Machine-learning estimates, not calculations

* Si, germanium diffusing interstitially, q=+1: surrogate r2SCAN migration barrier 0.98 eV